At the ML-r²SCAN+rVV10 level, triclinic C8H16AgNO (P-1, #2) shows a hole DOS effective mass of 6.2 m₀.
At the ML-r2SCAN level, Nb6ZnSn (Amm2) shows a stiffness matrix element C11 of 252 GPa.
According to ML-r²SCAN shifted to the HSE06 gap, Ge2Ta2O8(SeO4) (Cc) has a static refractive index n(0) of 1.79.
At the ML-r²SCAN+U level, K3Ga4AgO8 (R-3m) shows a vibrational free energy F_vib at T = 600 K of -69 meV per atom.